ML estimates:

hexagonal Mg28MnSn2PbO32 (P6_3mc); ML-r²SCAN+U; distance to the next valence band of its spin 0.054 eV